Properties predicted by machine learning:

Compound & Space group & Case & Functional & Result \\
\hline
SrIn2Ge & P21/m & (100) surface & an ML model of the study of adsorption in HSE06 (starting from r2SCAN's structures) & O adsorption energy (HSE06) -0.5 eV \\
Hg₄SO₃ & No. 25 & (010) slab & an ML model of the study of adsorption in HSE06+D4 (starting from r2SCAN's structures) & ΔE_N* (HSE06+D4) 2.8 eV \\